{"compound": "trigonal Ba6N3Br2F", "space_group": "P-3m1, #164", "method": "ML-r2SCAN meta-GGA", "shear elastic modulus [GPa]": 20.4}
{"compound": "triclinic RbIS2O8", "space_group": "P-1, #2", "method": "ML-r2SCAN meta-GGA", "shear elastic modulus [GPa]": 9.9}
{"compound": "Sc2HfGe4Se9", "space_group": "P21/c", "method": "ML-r2SCAN+rVV10", "shear elastic modulus [GPa]": 23.7}
{"compound": "triclinic Cr2Co12Si2B3W12", "space_group": "P1, #1", "method": "ML-DFT (PBEsol)", "shear elastic modulus [GPa]": 163}
{"compound": "orthorhombic ordered Po2Sb2Te0.5Se0.5", "space_group": "Pmm2, #25", "method": "ML-r2SCAN+rVV10", "shear elastic modulus [GPa]": 17.7}
{"compound": "trigonal AlPdNiZr", "space_group": "P-3m1, #164", "method": "ML-r2SCAN meta-GGA", "shear elastic modulus [GPa]": 62}
{"compound": "orthorhombic Al2BaSi2", "space_group": "Cmcm, #63", "method": "ML-r2SCAN meta-GGA", "shear elastic modulus [GPa]": 34.8}
{"compound": "tetragonal Zn2MgNF3", "space_group": "P4/mmm, #123", "method": "ML-r2SCAN meta-GGA", "shear elastic modulus [GPa]": 65}
{"compound": "tetragonal NiFe2Te", "space_group": "I4/mmm, #139", "method": "ML-r2SCAN meta-GGA", "shear elastic modulus [GPa]": 24.9}
{"compound": "trigonal SnAs4Te7", "space_group": "P-3m1, #164", "method": "ML-r2SCAN+D4", "shear elastic modulus [GPa]": 22.0}
{"compound": "monoclinic GaPaSm2O7", "space_group": "Cm, #8", "method": "ML-r2SCAN meta-GGA", "shear elastic modulus [GPa]": 66}
{"compound": "rhombohedral Bi6BaSi4", "space_group": "R-3m, #166", "method": "ML-r2SCAN meta-GGA", "shear elastic modulus [GPa]": 16.6}
{"compound": "monoclinic Sr14Ca3In2P3Pd15", "space_group": "P21/m, #11", "method": "ML-r2SCAN meta-GGA", "shear elastic modulus [GPa]": 21.2}
{"compound": "rhombohedral Ac3AsSe3", "space_group": "R3c, #161", "method": "ML-r2SCAN meta-GGA", "shear elastic modulus [GPa]": 32.9}
{"compound": "Li2Ag8Pb5Mg5S20", "space_group": "I-4", "method": "ML-r2SCAN meta-GGA", "shear elastic modulus [GPa]": 14.1}
{"compound": "ZrMn2Fe4Sn6", "space_group": "Cmmm", "method": "ML-r2SCAN meta-GGA", "shear elastic modulus [GPa]": 61}
{"compound": "tetragonal TcTiHfSr3O9", "space_group": "P-421m, #113", "method": "ML-r2SCAN meta-GGA", "shear elastic modulus [GPa]": 99}
{"compound": "orthorhombic TiTl4O4", "space_group": "Pnma, #62", "method": "ML-r2SCAN meta-GGA", "shear elastic modulus [GPa]": 7.9}
{"compound": "Al2Zn9Mo3O22", "space_group": "P-1", "method": "ML-r2SCAN+U+rVV10", "shear elastic modulus [GPa]": 36.1}
{"compound": "monoclinic ordered CuCdIn0.75Al0.25Te1.5S1.5", "space_group": "P2, #3", "method": "ML-r2SCAN meta-GGA", "shear elastic modulus [GPa]": 20.9}
{"compound": "rhombohedral PbTlSe2", "space_group": "R-3m, #166", "method": "ML-r2SCAN meta-GGA", "shear elastic modulus [GPa]": 16.4}
{"compound": "MgAu2HfO4", "space_group": "P-1", "method": "ML-r2SCAN meta-GGA", "shear elastic modulus [GPa]": 44.3}
{"compound": "monoclinic Pt2BBi3", "space_group": "Pm, #6", "method": "ML-r2SCAN+rVV10", "shear elastic modulus [GPa]": 28.1}
{"compound": "tetragonal Cs6Sb3HF2", "space_group": "I4mm, #107", "method": "ML-r2SCAN+rVV10", "shear elastic modulus [GPa]": 7.1}